Neural-network predictions for materials that may not exist:

Cs2Cu2SnSe4 (space group P42/mcm) | ML-r2SCAN+rVV10 | elastic constant C33 51 GPa